Estimates from a network trained on simulations (not simulated directly):

With ML-r2SCAN+rVV10 with HSE06 band edges, we obtain for In(101) on PbWO4(001) (scheelite structure) an n-type barrier height of 0.95 eV.

With ML-r2SCAN+rVV10 with HSE06 band edges, we obtain for Os(0001) on NaCl(110) (rock salt structure) an n-type barrier height of 2.84 eV.

Calculations on platinum (111)/Zr-terminated calcium zirconate (010) (orthorhombic perovskite type) with ML-r2SCAN+rVV10 with HSE06 band edges yield an n-type barrier height of 3.05 eV.

With ML-r2SCAN+rVV10 with HSE06 band edges, we obtain for platinum (111)/titanium dioxide (101) (rutile structure) an n-type barrier height of 0.93 eV.

With ML-r2SCAN+rVV10 with HSE06 band edges, we obtain for platinum (001)/Ca-terminated calcium zirconate (010) (orthorhombic perovskite type) an n-type barrier height of 2.54 eV.

With ML-r2SCAN+rVV10 with HSE06 band edges, we obtain for Tl(0001) on LaInO3(100) (orthorhombic perovskite structure) an n-type barrier height of 1.33 eV.

Calculations on ruthenium (0001)/yttrium oxide (110) (bixbyite type) with ML-r2SCAN+rVV10 with HSE06 band edges yield an n-type barrier height of 2.41 eV.

With ML-r2SCAN+rVV10 with HSE06 band edges, we obtain for cobalt (0001)/lithium oxide (111) (antifluorite type) an n-type barrier height of 5.21 eV.

Calculations on copper (111)/gallium oxide (0001) (corundum structure) with ML-r2SCAN+rVV10 with HSE06 band edges yield an n-type barrier height of 1.96 eV.

With ML-r2SCAN+rVV10 with HSE06 band edges, we obtain for bismuth (0001)/tantalum(V) nitride (110) (pseudobrookite type) an n-type barrier height of 0.46 eV.

With ML-r2SCAN+rVV10 with HSE06 band edges, we obtain for antimony (0001)/thorium dioxide (110) (fluorite type) an n-type barrier height of 4.56 eV.

With ML-r2SCAN+rVV10 with HSE06 band edges, we obtain for cadmium (0001)/disilicon dinitride oxide (110) (sinoite type) an n-type barrier height of 4.12 eV.

With ML-r2SCAN+rVV10 with HSE06 band edges, we obtain for vanadium (110)/magnesium carbonate (10−14) (calcite type) an n-type barrier height of 2.18 eV.

Calculations on rhenium (0001)/silicon carbide (10−10) (4H structure) with ML-r2SCAN+rVV10 with HSE06 band edges yield an n-type barrier height of 1.63 eV.

Calculations on nickel (001)/sodium tantalate (010) (orthorhombic perovskite type) with ML-r2SCAN+rVV10 with HSE06 band edges yield an n-type barrier height of 0.43 eV.

Calculations on cadmium (0001)/barium oxide (001) (rock salt type) with ML-r2SCAN+rVV10 with HSE06 band edges yield an n-type barrier height of 1.43 eV.